SrPo4Te3 in Pm-3m, #221 / ML-DFT-PBEsol / bulk elastic modulus: 47.5 GPa
V4InSnFe2 in P-6m2 / ML-DFT-r2SCAN / estimated energy gap: 0.00 eV